Estimates, from a fitted model

For ZrSrF6: ML-estimated coefficient of linear thermal expansion ≈ 10.9 10⁻⁶/K